Estimates for ideal, clean interfaces

ruthenium(0001) on a RbHoS₂(0001) substrate | estimated r2SCAN+rVV10 (remark: this method failed a lab check: work of separation) | W_sep 0.38 J/m²
Ba₂Bi₂O₅(101̄) on a RbNdSe₂(0001) substrate | estimated r2SCAN+rVV10 | W_sep 0.66 J/m²
tantalum(110) on a tin monoxide (001) substrate | estimated r2SCAN+rVV10 (remark: this method failed a lab check: work of separation) | W_sep 1.52 J/m²
Tl(0001) on MoO2(010) (tugarinovite structure) | estimated r2SCAN+rVV10 (remark: this method has passed no lab check, and failed one on pairs that react) | W_sep 0.66 J/m²
Pb(001) on VC(110) (rock salt structure) | estimated r2SCAN+rVV10 (remark: this method has passed no lab check, and failed one on pairs that react) | W_sep 1.74 J/m²
yttrium antimonide (100) on a Hg₃S₂Cl₂(100) substrate | estimated r2SCAN+rVV10 (remark: this method failed a lab check: work of separation) | W_sep 1.44 J/m²
Au(111) on Nb2C(01−12) (anti-CdI2 structure) | estimated r2SCAN+rVV10 (remark: this method has passed no lab check, and failed one on pairs that react) | W_sep 3.27 J/m²
niobium(100) on a Ti₂AlN(0001) substrate | estimated r2SCAN+rVV10 | W_sep 3.98 J/m²
Ca₃BiN(100) on a magnesium antimonate (001) substrate | estimated r2SCAN+rVV10 | W_sep 2.87 J/m²
tantalum ditelluride (201̄) on a Nb₂Se(001) substrate | estimated r2SCAN+rVV10 | W_sep 0.75 J/m²
YGa₂(0001) on a molybdenum digermanide (100) substrate | estimated r2SCAN+rVV10 | W_sep 3.2 J/m²
FeNi₃(110) on a uranium trioxide (110) substrate | estimated r2SCAN+rVV10 (remark: this method failed a lab check: work of separation) | W_sep 2.14 J/m²
tantalum(110) on top of magnesium diboride (101̄1) | estimated r2SCAN+rVV10 (remark: this method has passed no lab check, and failed one on pairs that react) | W_sep 4.11 J/m²
Cmcm Zr3AlN(001) on I4/mmm Y2BiO2(101) | estimated r2SCAN+rVV10 | W_sep 1.85 J/m²
lead(001) on top of ruthenium dioxide (110) | estimated r2SCAN+rVV10 (remark: this method has passed no lab check, and failed one on pairs that react) | W_sep 1.41 J/m²
palladium(001) on top of osmium diboride (110) | estimated r2SCAN+rVV10 (remark: this method has passed no lab check, and failed one on pairs that react) | W_sep 4.09 J/m²
copper(110) on a ZrCoBi(110) substrate | estimated r2SCAN+rVV10 (remark: this method failed a lab check: work of separation) | W_sep 2.71 J/m²
strontium(001) on top of MoSi-terminated trimolybdenum silicide (001) | estimated r2SCAN+rVV10 (remark: this method has passed no lab check, and failed one on pairs that react) | W_sep 1.92 J/m²
RbDyO₂(101̄4) on a copper tantalum sulfide (110) substrate | estimated r2SCAN+rVV10 | W_sep 0.98 J/m²
β-Co(111) on a TiAlN₂(001) [rock salt (100)] substrate | estimated r2SCAN+rVV10 | W_sep 2.96 J/m²
zinc(0001) on top of Sr-terminated strontium stannate (010) | estimated r2SCAN+rVV10 (remark: this method failed a lab check: a work of adhesion's change between two substrates) | W_sep 0.91 J/m²
TmAu(100) on a distrontium silicide (001) substrate | estimated r2SCAN+rVV10 (remark: this method failed a lab check: work of separation) | W_sep 1.77 J/m²
ytterbium(100) on a cesium zirconium chloride (100) substrate | estimated r2SCAN+rVV10 (remark: this method failed a lab check: work of separation) | W_sep 0.25 J/m²
tellurium(101̄0) on a NaRhO₂(101̄4) substrate | estimated r2SCAN+rVV10 | W_sep 0.96 J/m²
Fm-3m VN(100) on Fm-3m ScAs(100) | estimated r2SCAN+rVV10 | W_sep 1.11 J/m²
Pm-3m Pd3Sn(110) on Pbam Bi2Al4O9(010) | estimated r2SCAN+rVV10 (remark: this method failed a lab check: work of separation) | W_sep 1.02 J/m²
titanium(0001) on top of cadmium fluoride (111) | estimated r2SCAN+rVV10 (remark: this method failed a lab check: a work of adhesion's change between two substrates) | W_sep 3.17 J/m²
I4/m Nb5Te4(100) on Fm-3m TaN(100) | estimated r2SCAN+rVV10 | W_sep 0.68 J/m²
P-421c Pd4S(110) on Pbam Ru5Si3(010) | estimated r2SCAN+rVV10 | W_sep 3.68 J/m²
P41212 TeO2(101) on Fddd RuGa2(010) | estimated r2SCAN+rVV10 | W_sep 1.49 J/m²
rubidium fluoride (100) on an indium arsenide (100) substrate | estimated r2SCAN+rVV10 | W_sep 0.4 J/m²
SrNbO₃(101) on a monoclinic alumina(100) substrate | estimated r2SCAN+rVV10 (remark: this method failed a lab check: work of separation) | W_sep 1.81 J/m²